Estimates, from a fitted model

Just to confirm, the room-temperature ML-estimated atomic volume of intermetallic LaCaMg is 36.1 Å^3.

The ML-estimated volume per atom of intermetallic Y0.0085Ti0.8435Nb0.238Al0.91 is close to 16.33 Å³.

The ML-estimated volume per atom of Ga2B6AlH6Cl6 (space group P21/c, #14), for what it's worth, is 16.5 Å³.

At ambient conditions the ML-estimated volume per atom V₀ of Nb3TlTiCl11 is 23.6 Å³.